Estimates only: a machine-learned model predicted what each named method would give, and no value below is a calculation or measurement. Some random noise has been added.

According to ML-HSE06, the pairing energy (isolated neutral defects minus neutral pair, positive if bound) for Re occupying one Al site and the C interstitial on neighbouring sites in LaAlO3 equals 2.7 eV.
For a system consisting of substitutional Al on the Si site and a single S interstitial side by side in α-quartz SiO2, the ML-HSE06 binding energy (energy released when two neutral defects form a neutral pair) is 2.62 eV.
Here the interface segregation energy (lowest-energy interface site minus semiconductor bulk site) for C on the Si sublattice in the interfacial region of Au/SiGe(110) (remark: an idealized interface) is given by ML-r2SCAN as 0.2 eV.
The ML-HSE06 functional places the defect binding energy (pair and separate parts all uncharged, positive means bound) for rock-salt MgO with the Mg vacancy sitting right next to Bi at a site normally held by O at 4.2 eV.
For the P_Si substitutional defect at the Sn (white tin)/SiGe(001) interface (remark: an idealized interface), we find the ML-r2SCAN best-site segregation energy (interface minus semiconductor interior) to be -0.6 eV.
